Estimated by a model fitted to DFT

Calculations on C on Hf's site next to interstitial Li in monoclinic HfO2 (space group P21/c) with estimated HSE06 yield a binding energy (positive if they attract) (between neutral defects) of 2.8 eV.

Calculations on Na on B's site next to Sc on B's site in h-BN (space group P63/mmc) with ML-estimated HSE06 yield a fixed-charge binding energy (q = 0) of 1.57 eV.

Calculations on the nearest-neighbour pair of Ti on the Ga sublattice and Li on the Ga sublattice in hexagonal GaN with ML-estimated HSE06 yield a binding energy of the neutral pair of 3.07 eV.

Calculations on Bi on C's site next to interstitial N in 4H-SiC with ML-estimated HSE06 yield a binding energy (positive if they attract) (Bi_C(-1) + N_i(-1) → Bi_C–N_i(-2)) of -0.02 eV.

With estimated HSE06, we obtain for the nearest-neighbour pair of one Ge atom in place of a host Ga atom and substitutional Ta on the Ga site in monoclinic Ga2O3 a binding energy (positive if they attract) (between neutral defects) of 0.04 eV.

Calculations on a nearest-neighbor pair of N in place of one O atom and Ba in place of one Zr atom in monoclinic ZrO2 (space group P21/c) with ML-predicted HSE06 yield a binding energy of the -3 complex of -0.72 eV.

With estimated HSE06, we obtain for N on the O sublattice and S occupying one O site side by side in α-Al2O3 a binding energy at E_F = mid-gap of 0.03 eV.

With estimated HSE06, we obtain for the V_S defect immediately neighbouring Si occupying one Mo site in 2H-MoS2 (space group P63/mmc) a defect-pair binding energy for Si_Mo(-1) + v_S(-1) → Si_Mo–v_S(-2) of 0.49 eV.

Calculations on C on As's site next to Mg on B's site in cubic BAs (space group F-43m) with ML-predicted HSE06 yield a complex binding energy with E_F at the conduction band's bottom of 0.2 eV.

With ML-estimated HSE06, we obtain for interstitial Fe next to interstitial H in crystalline InGaZnO4, with Ga and Zn ordered in rows an energy lowering upon pairing, Fe_i(0) + H_i(+1) → Fe_i–H_i(+1) of 0.35 eV.

Calculations on Ga on O's site next to a vacancy of Hf in hafnon, HfSiO4 with ML-predicted HSE06 yield an energy lowering upon pairing, Ga_O(+3) + v_Hf(0) → Ga_O–v_Hf(+3) of 7.81 eV.

With ML-estimated HSE06, we obtain for Pd at a Si site paired with Sb in place of one Si atom in silicon a binding energy (positive if they attract) (Pd_Si(0) + Sb_Si(+1) → Pd_Si–Sb_Si(+1)) of 0.23 eV.